Machine-learning estimates, not calculations

monoclinic ZrO2, F on O's site next to interstitial O / ML-HSE06 / binding energy evaluated at the conduction band's bottom 0.98 eV
4H-SiC, boron substituting for carbon next to tin substituting for carbon / estimated HSE06 / binding energy in the neutral charge state 1.09 eV